{"formula": "orthorhombic BrTe", "sg": "Cmc2₁", "case": "at a temperature of 300 K", "xc": "ML-r2SCAN+rVV10", "percentage contribution of four-phonon processes to the scattering of heat-carrying phonons": 16}